Properties predicted by machine learning for materials that may not exist:

## Ga2AsP (100) [zincblende (110)]/indium germanate (010) junction
ML-r2SCAN+rVV10 results
remark: this method failed a lab check
W_sep: 1.4 J m-2

## LaMg3 (111)/rubidium oxide (100) junction, fit 2
ML-r2SCAN+rVV10 results
remark: this method failed a lab check
W_sep: 0.5 J m-2

## Fm-3m Co2MnAl(100) on Pm-3m HoMg(100), fit 3
ML-r2SCAN+rVV10 results
remark: this method failed a lab check
W_sep: 3.6 J m-2

## palladium (111)/SrMg (110) junction
ML-r2SCAN+rVV10 results
remark: this method failed a lab check
W_sep: 3.2 J m-2

## Ti5Al2C3 (0001)/LaMg3 (111) junction
ML-r2SCAN+rVV10 results
remark: this method failed a lab check
W_sep: 2.6 J m-2

## TiIr3 (111)/copper indium sulfide (110) junction, fit 2
ML-r2SCAN+rVV10 results
remark: this method failed a lab check
W_sep: 2.3 J m-2

## lead selenide (110)/arsenic telluride (001) junction
ML-r2SCAN+rVV10 results
remark: this method failed a lab check
W_sep: 0.4 J m-2

## Ti9Se2 (010)/tin monosulfide (100) junction
ML-r2SCAN+rVV10 results
remark: this method failed a lab check
W_sep: 1.3 J m-2

## ruthenium dioxide (100)/silver(III) oxide (010) junction
ML-r2SCAN+rVV10 results
remark: this method failed a lab check
W_sep: 2.3 J m-2

## diniobium carbide (100)/indium fluoride (0001) junction
ML-r2SCAN+rVV10 results
remark: this method failed a lab check
W_sep: 2.9 J m-2

## scandium monosulfide (100)/LaCuO2 (01-12) junction
ML-r2SCAN+rVV10 results
remark: this method failed a lab check
W_sep: 0.9 J m-2

## P63/mmc MgMoN2(10-12) on I-42d CuGaS2(101)
ML-r2SCAN+rVV10 results
remark: this method failed a lab check
W_sep: 1.4 J m-2

## titanium diboride (10-11)/dicobalt silicide (101) junction
ML-r2SCAN+rVV10 results
remark: this method failed a lab check
W_sep: 4.5 J m-2

## Pm-3m Sr3SnO(110) on Fm-3m K2Te(110), fit 3
ML-r2SCAN+rVV10 results
remark: this method failed a lab check
W_sep: 0.5 J m-2

## aluminum (111)/barium magnesium fluoride (010) junction, fit 2
ML-r2SCAN+rVV10 results
remark: this method failed a lab check
W_sep: 0.3 J m-2

## lanthanum bismuthide (100)/zinc fluoride (110) junction
ML-r2SCAN+rVV10 results
remark: this method failed a lab check
W_sep: 0.9 J m-2